All results below come from a machine-learned surrogate that estimates what the named method would give; none is a calculation or measurement. Some random noise has been added.

The ML-estimated HSE06 incremental binding energy (separate cluster and interstitial minus the combined complex, all neutral) for interstitial Cr trapped by the InV cluster in silicon is 2.1 eV.
Based on ML-estimated HSE06, the pair binding energy (neutral charge states, negative if unbound) for TiO2 (I41/amd) in which a vacancy on the O sublattice has captured one Ni atom in an interstitial position is estimated at 0.4 eV.
Using ML-estimated HSE06, we find that the capture energy (drop in energy on adding one neutral interstitial to the neutral cluster) for an interstitial H atom added to the vacancy-centred Te4V cluster in silicon is 0.4 eV.
With exchange and correlation described by ML-estimated HSE06, the incremental interstitial binding energy for interstitial Pd added to the Se4V cluster in germanium (remark: all defects neutral) is about 1.3 eV.
